All results below come from a machine-learned surrogate that estimates what the named method would give; none is a calculation or measurement. Some random noise has been added.

As for substitutional Si on the Ge site at the AuGa/Ge(110) interface (remark: an idealized interface), the dopant segregation energy with ML-predicted r2SCAN comes out at 0.07 eV.
If you need the binding energy (positive if they attract) (between neutral defects) for interstitial Hf next to interstitial Pd in α-quartz SiO2 (P3221), ML-predicted HSE06 gives about 3.2 eV.
The value we adopt for the ML-predicted r2SCAN separation energy per unit area (after relaxation, impurity kept on the side that minimizes the energy) of Al3Sc(111) on B-terminated VB2(0001) with N at 3/4 monolayer coverage trapped beneath the film (remark: not checked against measurements) is 0.50 J/m2.
Using ML-predicted r2SCAN, we find that the film-substrate work of separation (including relaxation, with the impurity remaining on the surface where it is more stable) for Nb-terminated NbB2(0001) coated with Be(0001), with F at a coverage of 0.62 ML at the boundary (remark: not checked against measurements) is 0.1 J/m2.
For Cu(001) on TaN-terminated Ta2N(-12-11) with N at a coverage of 3/4 ML between them (remark: not checked against measurements), we find the ML-predicted r2SCAN work of separation (relaxed, with the impurity staying on whichever surface gives the lower energy) to be 1.5 J/m2.
Evaluating the pair binding energy (neutral pair from neutral constituents, isolated defects minus complex) for Cd_Al-Y_Al in θ-Al2O3 with ML-predicted HSE06 gives 0.8 eV.
With ML-predicted r2SCAN, the interfacial segregation energy (energy at the preferred interface site, taking the semiconductor interior as zero) for an extra Cu atom between lattice sites at the buried interface of CaGe (CrB type)-covered Si(110) (remark: an idealized interface) is -1.1 eV.
As for K(110) bonded to TiAl-terminated Ti3AlC(001) with O at a coverage of 1.43 ML in between (remark: not checked against measurements), the film-substrate work of separation (including relaxation, with the impurity remaining on the surface where it is more stable) with ML-predicted r2SCAN comes out at 0.3 J/m2.
Here the E_b (neutral pair from neutral constituents, positive if bound) for the H_Ge–Fe_i center in zincblende SiGe (modeled as an ordered alloy) is given by ML-predicted HSE06 as 3.42 eV.
For a system consisting of W(110) in contact with B-terminated ScB2(11-21) across an interface containing 0.83 ML of N (remark: this method has passed no lab check, and failed one on pairs that react), the ML-predicted r2SCAN+rVV10 work of separation is 3.4 J/m2.
The ML-predicted HSE06 data give the attachment energy (one extra neutral interstitial joining a neutral cluster, positive if bound) for the defect in Ge made by adding the W_i defect to a vacancy decorated with one Ga on adjacent substitutional sites as about 3.2 eV.
